Machine-learning estimates for known or invented materials (not simulated directly)

We ran ML-HSE06, on the structure from r2SCAN+U on Cs2VO3 (Cmcm, orthorhombic) and found that its ε_inf is 3.25.

We ran ML-r2SCAN with hybrid band edges on an a-Si0.7Al0.3O1.85/1L WSe2 gate stack (remark: a learned potential made the glass; this method failed a lab check) and found that its conduction band offset (barrier for electrons) is 1.98 eV.

We ran ML-r2SCAN+D3 on amorphous Ge4As36Sb6Te38Se16 (remark: a learned potential made the glass) and found that its ΔEf is 0.06 eV atom⁻¹.

We ran ML-r2SCAN on molybdenum dissolved at low concentration in Sn (tin) (Fd-3m, cubic) and found that its solution enthalpy referenced to the pure solute element is 3.20 eV.